SrSnO3/KTaO3 on AgNbO3(001)
functional: an ML model of a dielectric-dependent hybrid with spin–orbit coupling
remark: this method failed a lab check
conduction band offset (second layer relative to the first layer): -0.44 eV

hexagonal Sc2SiBSe (P-6m2)
functional: ML-PBEsol
ρ(300 K): 18.9 μΩ cm

triclinic RuInSi2P5 (P1), temperature: 300
functional: ML-r2SCAN
isotopically pure average lattice thermal conductivity at 300 K (r2SCAN, BTE): 16.5 W/m·K

CuAl/BeTe(110) interface
functional: ML-r2SCAN
interfacial energy σ: 1.11 J/m^2

tetragonal NbPt (P4/mmm)
functional: ML-r2SCAN, from the Fermi surface
mean plasma energy ħω_p: 6.90 eV

Er2Pt/GaAs(001) interface
functional: ML-r2SCAN with HSE06 band edges
remark: this method failed a lab check; 4f levels left out
φBn: 0.24 eV

Ta0.36Hf0.31Bi0.18Ti0.15O2.09 glass
functional: ML-r2SCAN+rVV10
remark: a learned potential made the glass
Young's modulus (Y): 100 GPa

triclinic Be2MnMoO6 (P1)
functional: ML-r2SCAN+U
hole mass: 3.9 mₑ

tetragonal ZnSiP2 (I-42d), zinc vacancy hopping, ion charge: 2, path: the easiest
functional: ML-HSE06 on a learned potential's paths
migration energy barrier: 1.33 eV

HfCr9Ni15S3 (I4mm)
functional: ML-r2SCAN
formation energy: -0.23 eV/atom

rhombohedral ZnB4As4Se (R3m)
functional: ML-r2SCAN
formation energy: -0.13 eV/atom

Fr2In2Fe4S11 (P-1), at 300 K
functional: ML-r2SCAN+rVV10
κ_lat without phonon-isotope scattering: 0.81 W/m·K

In0.875Al0.125Sb/InAs0.5Sb0.5 on GaSb(110)
functional: ML-HSE06 with spin–orbit coupling
remark: this method failed a lab check
valence band offset (first layer relative to the second layer): 0.37 eV

tetragonal Ca2ScGa2Pd4 (I4/mmm)
functional: ML-r2SCAN
ρ(300 K): 23.8 μΩ cm

triclinic Ba2BMoO6 (P-1)
functional: ML-r2SCAN+U
B0: 98 GPa

Tb2Pt2O7 (Fd-3m)
functional: ML-r2SCAN
remark: 4f levels left out
predicted bandgap energy: 1.80 eV

amorphous Sb47Se32Te21
functional: ML-r2SCAN
remark: a learned potential made the glass
static dielectric constant ε0: 39.0

Zr0.9Sc0.1O1.95 glass
functional: ML-r2SCAN+rVV10
remark: a learned potential made the glass
ΔEf: -3.68 eV/atom

Ru(0001)/Mo2N(100)
functional: ML-r2SCAN+rVV10
remark: this method failed a lab check
ideal work of separation (W_sep): 4.32 J/m^2

largely disordered IrPt–amorphous Al2O3 interface, with 4.5 interfacial O atoms per nm²
functional: ML-r2SCAN
remark: a learned potential made the glass; this method failed a lab check
eWF: 6.20 eV

orthorhombic BaSb2O(BO3)2 (Pnma), B_Sb
functional: ML-HSE06
remark: further charges may be stable
trap level Et − Ev (-1/0): 3.58 eV

triclinic C12H15Br3 (P-1), bromine–carbon anti-site defect pair, charge: 0
functional: ML-r2SCAN+rVV10
energy required to interchange two atoms on nearby lattice sites: 4.04 eV

monoclinic Co3Te4 (C2/m)
functional: ML-HSE06
predicted bandgap energy: 0.00 eV

junction between GaAs0.0625P0.375Sb0.5625 and InxGa1−xAs (x = 0.5) (substrate: GaSb(001))
functional: ML-HSE06 with spin–orbit coupling
remark: this method failed a lab check
conduction band offset (second layer relative to the first layer): -0.53 eV

trigonal KYSnCl6 (P-31c)
functional: ML-r2SCAN+rVV10
hole mass: 8.8 mₑ

I41/a BaWO4(001) on I41/a CaWO4(001)
functional: ML-r2SCAN+rVV10 with HSE06 band edges
valence band offset (film relative to the substrate): -0.02 eV

LiNbCrB6 (P63/mmc)
functional: ML-r2SCAN
shear elastic modulus: 203 GPa

orthorhombic La2N2S (Cmcm)
functional: ML-HSE06
predicted bandgap energy: 1.02 eV

BaFe2Pb2F12 (Cc)
functional: ML-r2SCAN+U
hole mass: 8.8 mₑ

triclinic Ge3Si13 (P1), P_Ge
functional: ML-r2SCAN with HSE06 band edges
remark: further charges may be stable
trap level Et − Ev (0/+1): 1.06 eV

Ge32S17Se34Si17 glass
functional: ML-HSE06
remark: a learned potential made the glass
predicted bandgap without tail states: 2.10 eV

rhombohedral KCuF6 (R-3)
functional: ML-r2SCAN
remark: without LO-TO splitting
highest phonon wavenumber at q = 0 (without LO–TO splitting): 632 cm⁻¹